Rough figures, taken from calculations and perturbed at random.

Using approximate HSE06 hybrid DFT, we find that the (+1/0) charge transition level above the VBM for the tungsten-hydrogen pair (W_{Mo}–Hᵢ) in 2H-molybdenum disulphide (P6₃/mmc) is about 1.21 eV.
Applied to Ir (111)/V-terminated V₃Si (001) (remark: this method failed its lab check), approximate r2SCAN+rVV10 gives the work of interfacial separation per unit area as about 5.44 J/m^2.
At the approximate HSE06 hybrid DFT level, the E_mig along [0 0 1] for cobalt interstitial migration in rutile stannic oxide (+2 charge state, unpaired electrons: 3) is about 0.56 eV.
According to approximate HSE06 hybrid DFT, the metastable (+2/+1) charge transition level below the CBM for the chlorine-fluorine pair (Cl_{O}–F_{O}) in α-aluminum oxide equals 1.03 eV.
